Neural-network predictions for real and hypothetical materials (not simulated directly).

When RbFe(SO4)2 (#147) is calculated with ML-HSE06 hybrid DFT, the high-frequency dielectric constant ε_∞ is 2.75.